Approximate values from a learned model for real and hypothetical materials (not first-principles results)

When the (10-10) surface of Ru5Mn [P-62m, no. 189] is calculated with an ML model of the study of adsorption in HSE06 (starting from r²SCAN's structures), the HSE06 adsorption energy of H is -0.78 eV.

When the (01-12) surface of LaP3 [R-3m] is calculated with an ML model of the study of adsorption in HSE06 (starting from r²SCAN's structures), the HSE06 adsorption energy of H is 0.10 eV.

We ran ML-BEEF-vdW, on RPBE's structures on the (0001) surface of AuPd2Mg3BN2 [P3m1, no. 156] and found that its BEEF-vdW hydrogen adsorption energy E_ads is -0.05 eV.

We ran ML-RPBE on the (111) surface of ScPtAuIn [F-43m] and found that its RPBE adsorption energy of OH is -0.84 eV.

When the (010) surface of Zr5Ti3V2N7 [Cm] is calculated with ML-RPBE, the ΔE_O (RPBE) is -2.60 eV.

We ran an ML model of the study of adsorption in HSE06 (starting from r²SCAN's structures) on the (3 1 1) surface of PbRu2Mg [Fm-3m, no. 225] and found that its ΔE_ads(CO) at the HSE06 level is -2.66 eV.

When the (1 1 2) surface of MgBe3Pd4 [P4/mmm, no. 123] is calculated with ML-RPBE, the ΔE_H (RPBE) is -0.31 eV.

We ran an ML model of the study of adsorption in HSE06 (starting from r²SCAN's structures) on the (100) surface of CaO [Fm-3m] and found that its ΔE_ads(H2O) at the HSE06 level is -0.58 eV.

We ran ML-RPBE on the (011) surface of CoRhGe2 [P21/m] and found that its ΔE_S (RPBE) is -0.75 eV.

We ran ML-RPBE on the (1 0 1) surface of ZnCu2SiO4 [Pc, no. 7] and found that its ΔE_H (RPBE) is 0.28 eV.

We ran ML-RPBE on the (11-23) surface of NiCo3Ti4 [R-3m, no. 166] and found that its ΔE_H (RPBE) is -0.71 eV.

When the (111) surface of Cd3Bi2O [Cmcm] is calculated with an ML model of the study of adsorption in HSE06+D4 (starting from r²SCAN's structures), the E_ads(H) from HSE06+D4 is -0.30 eV.

We ran ML-RPBE on the (0 1 0) surface of Ga5As3Se3 [Pmm2, no. 25] and found that its ΔE_N (RPBE) is 1.54 eV.

We ran ML-r2SCAN meta-GGA on the (211) surface of Hf2UZn2 [P4/mbm] and found that its meta-GGA (r2SCAN) adsorption energy for *F is -2.84 eV.

We ran ML-RPBE on the (133) surface of Cr3CoB2 [Fmm2] and found that its RPBE adsorption energy of OH is -1.05 eV.

We ran ML-BEEF-vdW, on RPBE's structures on the (110) surface of Tl2Cu4Co2S5 [P4/mmm] and found that its BEEF-vdW hydrogen adsorption energy E_ads is 0.12 eV.